Surrogate-model predictions

Calculations on Mo on B's site next to Zr on B's site in h-BN with surrogate HSE06 yield an energy released by the reaction Mo_B(0) + Zr_B(+1) → Mo_B–Zr_B(+1) of 0.95 eV.

With ML-estimated HSE06, we obtain for a single Mg atom replacing Al and one P atom in place of a host Al atom side by side in zinc-blende AlAs a binding energy for E_F pinned at the conduction band's bottom of 0.2 eV.

With ML-HSE06, we obtain for the Sn_Si-Mn_i pair in silicon (remark: shallow levels aren't counted) an energy of the +1/0 transition above the valence band top of 1.03 eV.

With ML-HSE06, we obtain for the P_Al substitutional defect next to the Ga-on-Al substitution in wurtzite AlN a binding energy for E_F pinned at the conduction band's bottom of 0.17 eV.

Calculations on a Hf_W substitution beside Cl at a S site in bulk 2H-WS2 with surrogate HSE06 yield an equilibrium binding energy at the conduction band's bottom of 1.1 eV.

Calculations on the La_W-Ni_i complex in 2H-WSe2 with ML-estimated HSE06 (remark: shallow levels aren't counted) yield a location of ε(0/-1) above the valence band edge of 0.69 eV.

With ML-estimated HSE06, we obtain for C replacing an O atom paired with a vacancy on the Ga site in β-Ga2O3 an energy lowering upon pairing, C_O(+4) + v_Ga(0) → C_O–v_Ga(+4) of 7.1 eV.

With ML-predicted HSE06, we obtain for Fe on Hf's site next to Re on Hf's site in Hf0.5Zr0.5O2 in hafnia's polar orthorhombic form, with Hf and Zr in alternate (001) planes a binding energy (positive if they attract) (Fe_Hf(-1) + Re_Hf(+2) → Fe_Hf–Re_Hf(+1)) of 0.46 eV.

Calculations on substitutional beryllium on the aluminum sublattice paired with a Co_i interstitial in alpha-Al2O3 in R-3c with ML-estimated HSE06 yield a defect-pair binding energy for Be_Al(-1) + Co_i(0) → Be_Al–Co_i(-1) of 0.55 eV.

With ML-HSE06, we obtain for the first-neighbour pair formed by Zr at a site normally held by In and the Cl interstitial in bixbyite In2O3 a binding energy (positive if they attract) (Zr_In(+1) + Cl_i(+1) → Zr_In–Cl_i(+2)) of -0.17 eV.

With ML-predicted HSE06, we obtain for a nearest-neighbor pair of Zn at a C site and C on the Si site in 4H-SiC in P63mc (remark: shallow levels aren't counted) an energy of the -1/-2 transition above the valence band top of 2.14 eV.

With estimated r2SCAN, we obtain for Nb(Ge) diffusing via V(Ge) in the -2 charge state in Ge (diamond-cubic) a migration barrier of 1.22 eV.

With ML-predicted HSE06, we obtain for O on Y's site next to interstitial Na in bixbyite Y2O3 (remark: shallow levels aren't counted) a CBM-referenced depth of ε(-1/-2) of 1.98 eV.

Calculations on Sr on Zn's site next to Y on Zn's site in zinc-blende ZnSe in F-43m with ML-HSE06 yield a binding energy of the complex formed via Sr_Zn(0) + Y_Zn(+1) → Sr_Zn–Y_Zn(+1) of -0.01 eV.

With estimated HSE06, we obtain for one H atom in an interstitial position paired with Mn at a site normally held by Hf at nearest-neighbour distance in monoclinic HfO2 in P21/c (remark: shallow levels aren't counted) a transition level above valence band (0/-1) of 2.49 eV.

With estimated HSE06, we obtain for As(i) carrying total charge +3 in zinc-blende GaP an energy barrier for diffusion (excluding formation) of 1.56 eV.

With estimated HSE06, we obtain for the Be_Si-Li_Si complex in zinc-blende SiGe (an ordered alloy) (remark: shallow levels aren't counted) a transition level above valence band (0/-1) of 0 eV.

With surrogate HSE06, we obtain for substitutional As on the O site immediately neighbouring an interstitial Cl atom in cuprite Cu2O a binding energy (positive if they attract) (Fermi level at mid-gap) of 0.77 eV.

With ML-estimated HSE06, we obtain for Ca on Ga's site next to Sc on Ga's site in wurtzite GaN an equilibrium binding energy at mid-gap of 0 eV.

With ML-estimated HSE06, we obtain for a vacant O site as a nearest neighbour of the W-on-Be substitution in wurtzite BeO in P63mc (remark: shallow levels aren't counted) a +4/+3 charge-state transition energy above the VBM of 1.43 eV.

With surrogate r2SCAN, we obtain for Ti migration by the interstitial mechanism in C in Fd-3m (diamond-cubic, charge +4) a rate-limiting migration barrier of 2.29 eV.

With ML-estimated HSE06, we obtain for the nearest-neighbour pair of Ag occupying one Ga site and one As atom in place of a host Ga atom in zinc-blende GaAs a binding energy (positive if they attract) (Ag_Ga(-2) + As_Ga(+1) → Ag_Ga–As_Ga(-1)) of 0.67 eV.

Calculations on a complex of Se in place of one O atom and interstitial C in rutile (TiO2) with ML-HSE06 (remark: shallow levels aren't counted) yield a distance of the +8/+6 level below the conduction band of 2.91 eV.

With estimated HSE06, we obtain for Hf on Si's site next to a vacancy of N in β-Si3N4 a binding energy for Hf_Si(0) + v_N(+1) → Hf_Si–v_N(+1) of 1.27 eV.